Surrogate-model predictions for materials that may not exist (not first-principles results):

Calculations on PtSn2 on Si(001), with segregated Sc with ML-r²SCAN yield a specific interface energy γi of 0.40 J/m^2. Calculations on Rh2Sn deposited on AlGaSb2 (001) with ML-r²SCAN yield a specific interface energy γi of 0.09 J/m^2. Calculations on ScRh3 deposited on ZnSe (110) with ML-r²SCAN yield a specific interface energy γi of 0.06 J/m^2. With ML-r²SCAN, we obtain for Rh2Si on AlSb(001) a specific interface energy γi of 0.47 J/m^2. Calculations on ZrNi3 deposited on GaN (000-1) with ML-r²SCAN yield a specific interface energy γi of 1.43 J/m^2. With ML-r²SCAN, we obtain for MoSi2 on AlGaSb2(110) a specific interface energy γi of 1.75 J/m^2. With ML-r²SCAN, we obtain for V3Sb deposited on Ga2AsP (110) a specific interface energy γi of 0.84 J/m^2. With ML-r²SCAN, we obtain for NbSn2 deposited on c-BN (001) a specific interface energy γi of 4.42 J/m^2. Calculations on LaGe on AlP(001) with ML-r²SCAN yield a specific interface energy γi of -0.07 J/m^2. Calculations on RhSn deposited on CdZnTe2 (001) with ML-r²SCAN yield a specific interface energy γi of 0.88 J/m^2. With ML-r²SCAN, we obtain for NbAu2 deposited on GaP (110) a specific interface energy γi of 1.16 J/m^2. With ML-r²SCAN, we obtain for Mg2Cu deposited on AlN (000-1) a specific interface energy γi of 1.55 J/m^2. With ML-r²SCAN, we obtain for Ti3Rh5 deposited on AlGaAs2 (110) a specific interface energy γi of 0.76 J/m^2. With ML-r²SCAN, we obtain for NbIr deposited on InAs (100) a specific interface energy γi of 0.94 J/m^2. With ML-r²SCAN, we obtain for TiH2 deposited on Ga2AsP (001) a specific interface energy γi of 0.82 J/m^2. With ML-r²SCAN, we obtain for TiB deposited on α-Ga2O3 (0001) a specific interface energy γi of -2.75 J/m^2.